(100)-oriented Cs3NbTe4 surface (space group P-43m), from the bulk band edges / ML-HSE06 / ionization potential (IP) 4.48 eV